We used a machine-learned model to estimate what the named method would give for every value below; these are not calculations or measurements. Some random noise has been added.

Within the ML-estimated DFT (r2SCAN) approximation, the interfacial dopant segregation energy for substitutional In at the junction of Os and Si (111) (remark: an idealized interface) takes the value -0.6 eV.
In ML-estimated r²SCAN+rVV10, the relaxed separation work associated with the Cr (110)/SiO2 (111) (α-cristobalite type) interface with Si at a dose of 1.9e14 cm^-2 (remark: this method failed a lab check: a work of adhesion's change between two substrates) is 1.1 J m-2.
Estimated E_bind (> 0 is attractive) for neutral defects for the H–Mo complex (H_Ge–Mo_Ge) in Ge (germanium) (ML-estimated hybrid DFT (HSE06)): 1.7 eV.
The bulk-to-interface transfer energy (dopant energy at the best interface site minus that in the semiconductor) for one B atom in place of a host Ge atom at the Al/Ge (111) interface (remark: an idealized interface), according to ML-estimated DFT (r2SCAN), is -0.6 eV.
For the Re-O pair ($\mathrm{Re_{Al}}$–$\mathrm{O_{i}}$) in rhombohedral perovskite AlLaO$_{3}$, the binding energy (positive if they attract) (between neutral defects) at the ML-estimated hybrid DFT (HSE06) level of theory is about 1.9 eV.
ML-estimated hybrid DFT (HSE06) pairing energy (positive if bound) for neutral defects for Ag_i-B_Sr in tetragonal SrTiO3: about 3.15 eV.
Our ML-estimated DFT (r2SCAN) estimate of the bulk-to-interface transfer energy (dopant energy at the best interface site minus that in the semiconductor) for vanadium at an interstitial site at the interface between Ni2B (relaxed from COD 1511265) and Si (111) (remark: an idealized interface) is -1.77 eV.
Method: ML-estimated hybrid DFT (HSE06); property: association energy (neutral pair from neutral constituents, > 0 is attractive); structure: Cl on Si's site next to interstitial Pt in diamond cubic Si (Fd-3m); value: about 2.3 eV.
The ML-estimated hybrid DFT (HSE06) functional places the Eb (positive = bound) for neutral defects for Sr on Ga's site next to interstitial B in β-Ga2O3 (C2/m) at 4.1 eV.
With the ML-estimated DFT (r2SCAN) functional, the segregation energy (final minus initial energy as the dopant leaves the semiconductor interior for the best interface site) for the ScPt3 (relaxed from COD 1523300)/Si (111) interface with the Hf_i defect (remark: an idealized interface) works out to about -2.6 eV.
The dopant segregation energy (best interface site relative to the semiconductor interior, negative if the interface is preferred) that ML-estimated DFT (r2SCAN) assigns to Se substituting for Si located at the Si (001)/Pb boundary (remark: an idealized interface) is -2.4 eV.
For a vanadium interstitial defect complexed with an O-on-Si substitution in zinc-blende Si0.5Ge0.5 (F-43m, No. 216, an ordered alloy), the binding energy of the complex for neutral pair from neutral constituents (positive means attraction) at the ML-estimated hybrid DFT (HSE06) level of theory is about 3.15 eV.
Going by ML-estimated hybrid DFT (HSE06), the pair binding energy (positive means attraction) for neutral defects for Cr on Si's site next to Mn on Si's site in diamond cubic Si (Fd-3m) should be 1.9 eV.
